| crystal | symmetry | method | spectral width of the hyperbolic regime [eV] |
|---|---|---|---|
| ScBi7Ir12S8 | R-3m | ML-r2SCAN | 0.000 |